Machine-learning estimates, not calculations

chalcopyrite CaGeN2(001)/cubic BeS(100) by ML-estimated r2SCAN+rVV10 => work of separation W_sep 1.93 J/m²
α-Al(111)/cubic Nb3Sn(110) by ML-estimated r2SCAN+rVV10 => work of separation W_sep 4.34 J/m²
hexagonal Re(10-11)/Cu3Au-type PaIr3(100) by ML-estimated r2SCAN+rVV10 => work of separation W_sep 5.9 J/m²
Im-3m Ra(110) on Fm-3m Al(100) by ML-estimated r2SCAN+rVV10 => work of separation W_sep 1.25 J/m²
orthorhombic Ni2Ge(101)/β-ThCl4(101) by ML-estimated r2SCAN+rVV10 (remark: this method failed a lab check: work of separation) => work of separation W_sep 0.37 J/m²
P4/mmm TaRu(110) on R-3m Ti5Al2C3(0001) by ML-estimated r2SCAN+rVV10 => work of separation W_sep 5 J/m²
tetragonal V3B2(201)/orthorhombic perovskite SrRuO3(010) by ML-estimated r2SCAN+rVV10 => work of separation W_sep 4.3 J/m²
cubic Laves phase ScNi2(110)/CaFe2O4-type SrY2O4(001) by ML-estimated r2SCAN+rVV10 (remark: this method failed a lab check: work of separation) => work of separation W_sep 1.83 J/m²
Fd-3m YRh2(110) on Fd-3m C(110) by ML-estimated r2SCAN+rVV10 (remark: this method failed a lab check: work of separation) => work of separation W_sep 4.46 J/m²
SiO2(100) [P43212]/rhombohedral Sb2Te3(0001) by ML-estimated r2SCAN+rVV10 => work of separation W_sep 0.66 J/m²
RuAl(110) deposited on Li2O(110) by ML-estimated r2SCAN+rVV10 (remark: this method failed a lab check: a work of adhesion's change between two substrates) => work of separation W_sep 1.41 J/m²
orthorhombic GdAlO3(100)/rhombohedral BiAlO3(11-20) by ML-estimated r2SCAN+rVV10 => work of separation W_sep 3.31 J/m²
orthorhombic YSi(010)/cubic ScAl3(110) by ML-estimated r2SCAN+rVV10 => work of separation W_sep 2.3 J/m²
tetragonal Sn(101)/tetragonal Bi2O2Se(112) by ML-estimated r2SCAN+rVV10 (remark: this method failed a lab check: work of separation) => work of separation W_sep 0.66 J/m²
α-Al(100)/hexagonal AuSn(0001) by ML-estimated r2SCAN+rVV10 => work of separation W_sep 2.35 J/m²
L10 NbIr(100)/rhombohedral AlF3(11-20) by ML-estimated r2SCAN+rVV10 (remark: this method failed a lab check: work of separation) => work of separation W_sep 1.04 J/m²